crystal  space group  case  method  remark  result
orthorhombic potassium sodium gallium antimonide K$_2$NaGaSb$_2$  Ibam, #72  point defect La$_\text{Ga}$, at the allowed chemical potentials that minimize its formation energy  ML-r2SCAN with HSE06 band edges  further charges may be stable  formation energy with the Fermi level at midgap 1.29 eV
amorphous P40La34Sr26 oxynitride with 9% N  -  -  ML-r2SCAN with HSE06's shift  a learned potential made the glass; this method failed a lab check  predicted Tauc gap energy E$_T$ 5.18 eV